crystal & theory & areal energy density of the interface [J m⁻²] \\
\hline
InAlAs2(001) covered by Ta & ML-DFT-r2SCAN & 0.35 \\